Q: What does ML-r2SCAN give for C₂Ir₅GaP₂ (P4/mmm, No. 123)?
A: The crystallographic density D_x is 14 g/cm^3.

Task: estimate the ML-r2SCAN result for Na₁₆Pt₈S₂₁O₃ (P3m1, No. 156).
Answer: electron density-of-states effective mass 1.4 m0

Task: estimate the ML-HSE06 result for K2AcSbTe4 (P2/m).
Answer: predicted energy gap including spin-orbit interaction 1.4 eV

Task: estimate the ML-r2SCAN result for Ba4HfP4 (P42/nmc).
Answer: r2SCAN band gap without spin-orbit coupling 1.1 eV

Task: estimate the ML-r2SCAN result for Li₂AgAl₃F₁₂ (P2₁, No. 4).
Answer: electron density-of-states effective mass 0.7 m0

Task: estimate the ML-r2SCAN+U result for SrFe(PO4)F2 (P21/c) (at 300 K).
Answer: LTC along the c-axis 1.4 W m⁻¹ K⁻¹

Q: What does ML-r2SCAN with HSE06 band edges give for a substitutional K impurity at the Ba site in BaSn₂O₃ (C2/c, No. 15) (in the growth that favours it most) (remark: further charges may be stable)?
A: The formation energy in the -1 charge state with the Fermi level at the valence band maximum is 0.7 eV.

Q: What does ML-r2SCAN give for YRhGa (Pnma, No. 62)?
A: The v_F,rms is 4.0 ×10⁵ m/s.